Q: What does ML-r²SCAN+rVV10 give for amorphous (SnO2)0.628(ZrO2)0.209(In2O3)0.087(Ga2O3)0.076 (remark: a learned potential made the glass)?
A: The Young's modulus is 127 GPa.

Q: What does ML-r²SCAN+rVV10 give for amorphous (Y2O3)0.418(MgO)0.582 (remark: a learned potential made the glass)?
A: The Young's modulus is 114 GPa.

Q: What does ML-r2SCAN meta-GGA give for amorphous Ni62Co24In14 (at.%) (remark: a learned potential made the glass; the modulus is about 15% above a fully relaxed glass's)?
A: The Young's modulus is 109 GPa.

Task: estimate the ML-r²SCAN+rVV10 result for amorphous (Al2O3)0.235(TiO2)0.457(SiO2)0.247(ZrO2)0.062 (remark: a learned potential made the glass).
Answer: Young's modulus 115 GPa